Machine-learning estimates, not calculations

alpha-Al2O3 (R-3c), nearest-neighbor pair of substitutional F on the O sublattice and Ag replacing an Al atom by ML-estimated HSE06 (remark: shallow levels aren't counted) => energy of the -1/-3 transition above the valence band top 7.83 eV